* Ca7Nb2V28O17 (P3m1): ML-r²SCAN predicted band gap 0.00 eV
* Sn5Ga2La4 (P-4m2): ML-r²SCAN predicted band gap 0.00 eV